Formula & Space group & Case & Functional & Remark & Result \\
\hline
CdSe/MgSe interface grown on InAs$_{0.4375}$P$_{0.5625}$(001) & - & - & ML-HSE06 + SOC & this method failed a lab check & CBO (MgSe relative to CdSe) 1.30 eV \\
monoclinic Y$_{6}$Ru$_{2}$BiTe$_{3}$ & C2/m & - & ML-r2SCAN+rVV10 & - & shear modulus 33.6 GPa \\
orthorhombic CsAgBr$_{2}$ & Cmcm & (021)-oriented surface, from the bulk band edges & ML-hybrid DFT (HSE06) & - & ionization potential 6.06 eV \\
cubic Zn$_{8}$CoCu$_{4}$Ag$_{2}$Ir$_{3}$ & F-43m & - & ML-DFT (PBEsol) & - & resistivity ρ at 300 K 18.2 micro-ohm cm \\